Estimated by a model fitted to DFT

{"compound": "P-4m2 CdZnTe2(100) [zincblende (110)] on P-43m Cu3TaS4(110)", "method": "ML-estimated r2SCAN+rVV10", "interface separation energy [J m-2]": 0.6}
{"compound": "Ba3SnO(110) [Pm-3m]/CoGa(110) [Pm-3m] interface", "method": "ML-estimated r2SCAN+rVV10", "interface separation energy [J m-2]": 1.1}
{"compound": "YIr2(110) [Fd-3m]/RuO2(101) [P4_2/mnm] interface", "method": "ML-estimated r2SCAN+rVV10", "interface separation energy [J m-2]": 3.3}
{"compound": "AlP(110) [F-43m]/CeO2(110) [Fm-3m] interface", "method": "ML-estimated r2SCAN+rVV10", "interface separation energy [J m-2]": 2}
{"compound": "In(101) deposited on rutile-type GeO2(101)", "method": "ML-estimated r2SCAN+rVV10", "remark": "this method failed a lab check: a work of adhesion's change between two substrates", "work of interfacial separation per unit area [J m-2]": 1.3}
{"compound": "Ag3Sn(100) [Pmmn]/Cu2HgSiSe4(010) [Pmn2_1] interface", "method": "ML-estimated r2SCAN+rVV10", "remark": "this method failed a lab check: work of separation", "interface separation energy [J m-2]": 0.6}
{"compound": "TaB2(0001) [P6/mmm]/NbAs(101) [I4_1md] interface", "method": "ML-estimated r2SCAN+rVV10", "interface separation energy [J m-2]": 4.2}
{"compound": "Fd-3m ZrMo2(111) on P63/mmc Sc2O2S(0001)", "method": "ML-estimated r2SCAN+rVV10", "remark": "this method failed a lab check: work of separation", "interface separation energy [J m-2]": 1.6}